Estimates, from a fitted model

For each compound: ML-estimated average atomic volume [Å^3]; ML-estimated formation enthalpy [eV/atom]; ML-estimated thermal conductivity k [W/m·K]; ML-estimated θ_D [K]
Na2TeWO6, 14.22, -1.92, 1.27, 294
Al$_{20}$ScW$_{2}$, 16.48, -0.18, 13.1, 462
Cr$_{7}$S$_{8}$, 15.73, -0.86, 3.49, 310
RbCaNdTe$_{3}$O$_{9}$, 17.74, -2.07, 1.06, 261
Ce$_{2}$Ti, 27.3, -0.06, 8.0, 171
Na$_{6}$GaIr$_{2}$C$_{12}$N$_{13}$, 17.30, -0.16, 2.15, 237
NdBiO$_{4}$, 14.11, -2.18, 3.34, 342
Na3Yb2SmP4O16, 12.41, -3.08, 3.18, 457